Machine-learning estimates, not calculations

Compound; Space group; System; Theory; Result
wurtzite zinc oxide; -; interstitial nitrogen paired with an oxygen self-interstitial; ML-estimated HSE06 hybrid DFT; binding energy (positive if they attract) (N_i(+1) + O_i(0) → N_i–O_i(+1)) 0.99 eV
anatase titanium dioxide; -; chlorine substituting for oxygen paired with germanium substituting for titanium; ML-predicted HSE06 hybrid DFT; binding energy (positive if they attract) (Fermi level at mid-gap) 0.2 eV
beta-Ga2O3; C2/m; F on O's site next to Mn on Ga's site; ML-estimated HSE06 hybrid DFT; binding energy (positive if they attract) (between neutral defects) 2.09 eV
wurtzite GaN; P63mc; Na on Ga's site next to Zn on Ga's site; ML-estimated HSE06 hybrid DFT; binding energy (positive if they attract) (Na_Ga(-1) + Zn_Ga(-1) → Na_Ga–Zn_Ga(-2)) -0.09 eV
diamond cubic silicon; Fd-3m; silver on a lattice site paired with interstitial chromium; ML-estimated HSE06 hybrid DFT; binding energy (positive if they attract) (Ag_Si(-1) + Cr_i(+1) → Ag_Si–Cr_i(0)) 1.41 eV
diamond-cubic germanium; Fd-3m; ruthenium on a lattice site paired with zinc on a lattice site; ML-HSE06 hybrid DFT; binding energy (positive if they attract) (Ru_Ge(+2) + Zn_Ge(-2) → Ru_Ge–Zn_Ge(0)) 1.45 eV
α-SnO; P4/nmm; Ga on Sn's site next to P on O's site; surrogate HSE06 hybrid DFT; binding energy (positive if they attract) (Ga_Sn(0) + P_O(-1) → Ga_Sn–P_O(-1)) 0.38 eV
C; Fd-3m; La on C's site next to interstitial Co; ML-estimated HSE06 hybrid DFT; binding energy (positive if they attract) (La_C(0) + Co_i(+1) → La_C–Co_i(+1)) 1.78 eV
monoclinic hafnium oxide; P2_1/c; beryllium substituting for hafnium paired with magnesium substituting for hafnium; ML-estimated HSE06 hybrid DFT; binding energy (positive if they attract) (Be_Hf(-1) + Mg_Hf(0) → Be_Hf–Mg_Hf(-1)) 1.45 eV
zinc-blende gallium arsenide; -; barium substituting for gallium paired with magnesium substituting for gallium; ML-predicted HSE06 hybrid DFT; binding energy (positive if they attract) (Ba_Ga(0) + Mg_Ga(-1) → Ba_Ga–Mg_Ga(-1)) 0.18 eV
disilicon dinitride oxide; Cmc2_1; scandium substituting for silicon paired with selenium substituting for nitrogen; surrogate HSE06 hybrid DFT; binding energy (positive if they attract) (between neutral defects) 5.51 eV
cubic zinc selenide; -; sodium substituting for zinc paired with interstitial nitrogen; surrogate HSE06 hybrid DFT; binding energy (positive if they attract) (Na_Zn(-1) + N_i(0) → Na_Zn–N_i(-1)) 0.36 eV
α-alumina; R-3c; carbon substituting for oxygen paired with copper substituting for aluminum; ML-estimated HSE06 hybrid DFT; binding energy (positive if they attract) (C_O(-1) + Cu_Al(-2) → C_O–Cu_Al(-3)) -0.63 eV
bixbyite indium oxide; -; calcium substituting for indium paired with an oxygen self-interstitial; ML-predicted HSE06 hybrid DFT; binding energy (positive if they attract) (Ca_In(-1) + O_i(0) → Ca_In–O_i(-1)) 0.46 eV
IGZO; P2/m; indium vacancy paired with a zinc vacancy, ordered arrangement of the alloy atoms; ML-predicted HSE06 hybrid DFT; binding energy (positive if they attract) (Fermi level at mid-gap) 0.58 eV
ordered Hf0.5Zr0.5O2; Pc; fluorine substituting for oxygen paired with silicon substituting for hafnium, ordered arrangement of the alloy atoms; ML-predicted HSE06 hybrid DFT; binding energy (positive if they attract) (between neutral defects) 0.8 eV
zinc-blende gallium antimonide; -; chlorine substituting for antimony paired with selenium substituting for antimony; surrogate HSE06 hybrid DFT; binding energy (positive if they attract) (Cl_Sb(0) + Se_Sb(+1) → Cl_Sb–Se_Sb(+1)) 0.38 eV
h-BN; P63/mmc; C on N's site next to interstitial Co; ML-HSE06 hybrid DFT; binding energy (positive if they attract) (C_N(-1) + Co_i(+1) → C_N–Co_i(0)) 2.07 eV
zinc-blende cadmium telluride; -; boron substituting for cadmium paired with silicon substituting for cadmium; ML-HSE06 hybrid DFT; binding energy (positive if they attract) (B_Cd(+1) + Si_Cd(+2) → B_Cd–Si_Cd(+3)) -0.33 eV
2H-WSe2; P63/mmc; Hf on W's site next to N on Se's site; ML-estimated HSE06 hybrid DFT; binding energy (positive if they attract) (Hf_W(-1) + N_Se(0) → Hf_W–N_Se(-1)) 0.54 eV
2H-tungsten disulfide; -; gallium substituting for tungsten paired with manganese substituting for tungsten; ML-HSE06 hybrid DFT; binding energy (positive if they attract) (Fermi level at the valence band's top) 0.41 eV
beta-silicon nitride; -; selenium substituting for nitrogen paired with titanium substituting for silicon; ML-estimated HSE06 hybrid DFT; binding energy (positive if they attract) (Fermi level at the valence band's top) 0.18 eV
zinc-blende SiGe; F-43m; Ag on Ge's site next to interstitial vanadium (V, which isn't a vacancy), an ordered alloy; ML-estimated HSE06 hybrid DFT; binding energy (positive if they attract) (Ag_Ge(-2) + vanadium_i(+1) → Ag_Ge–vanadium_i(-1)) 1.46 eV
hexagonal lanthanum oxide; -; lutetium substituting for lanthanum paired with silicon substituting for lanthanum; ML-HSE06 hybrid DFT; binding energy (positive if they attract) (Lu_La(+1) + Si_La(+1) → Lu_La–Si_La(+2)) 0.36 eV